Estimated by a model fitted to DFT

Task: estimate the surrogate HSE06 result for the V_O-C_i complex in α-quartz SiO2 (remark: shallow levels aren't counted).
Answer: transition level above valence band (0/-1) 5.53 eV

Task: estimate the estimated HSE06 result for Cd on Al's site next to Ti on Al's site in w-AlN (remark: shallow levels aren't counted).
Answer: ε(0/-1) − E_V 4.11 eV